Estimated by a model fitted to DFT

{"compound": "Ti(0001) on WO2(100) (tugarinovite structure)", "method": "surrogate r²SCAN+rVV10", "remark": "this method has passed no lab check, and failed one on pairs that react", "work of separation [J/m²]": 3.79}
{"compound": "P4/nmm ZrSiS(001) on Fm-3m Pd(100)", "method": "surrogate r²SCAN+rVV10", "work of separation [J/m²]": 2.11}
{"compound": "Ti(10-11) covered by Ag3Sn(100)", "method": "surrogate r²SCAN+rVV10", "work of separation [J/m²]": 3.22}
{"compound": "Ta2O5(110) covered by hexagonal NbN(10-10)", "method": "surrogate r²SCAN+rVV10", "remark": "this method failed a lab check: work of separation", "work of separation [J/m²]": 1.05}
{"compound": "P6222 TaGe2(10-10) on P21/c NdS2(100)", "method": "surrogate r²SCAN+rVV10", "remark": "this method failed a lab check: work of separation", "work of separation [J/m²]": 1.53}
{"compound": "RuO2(100)/CuZn(110) interface", "method": "surrogate r²SCAN+rVV10", "remark": "this method has passed no lab check, and failed one on pairs that react", "work of separation [J/m²]": 1.93}
{"compound": "NbTe4(110) covered by Co2AlSi2(11-20)", "method": "surrogate r²SCAN+rVV10", "work of separation [J/m²]": 1.17}
{"compound": "CaTiO3(100) covered by VB(010)", "method": "surrogate r²SCAN+rVV10", "remark": "this method failed a lab check: work of separation", "work of separation [J/m²]": 2.78}
{"compound": "Fd-3m TiW(110) [bcc (110)] on I-4 Ni3P(110)", "method": "surrogate r²SCAN+rVV10", "work of separation [J/m²]": 4.25}
{"compound": "cubic C(110) covered by HfMo2(110)", "method": "surrogate r²SCAN+rVV10", "remark": "this method failed a lab check: work of separation", "work of separation [J/m²]": 5.15}
{"compound": "B(10-11) covered by MgS(100)", "method": "surrogate r²SCAN+rVV10", "work of separation [J/m²]": 1.37}
{"compound": "P6222 TaGe2(10-11) on Pm-3m Po(100)", "method": "surrogate r²SCAN+rVV10", "work of separation [J/m²]": 1.24}
{"compound": "Nb(100) covered by Sb2Te(0001)", "method": "surrogate r²SCAN+rVV10", "work of separation [J/m²]": 2.82}
{"compound": "ScF3(100) covered by AgIn5Se8(001)", "method": "surrogate r²SCAN+rVV10", "work of separation [J/m²]": 0.31}
{"compound": "HfC(100) covered by CuTe(001)", "method": "surrogate r²SCAN+rVV10", "work of separation [J/m²]": 0.77}
{"compound": "LaMg2(100) covered by MoSi2(001)", "method": "surrogate r²SCAN+rVV10", "work of separation [J/m²]": 2.91}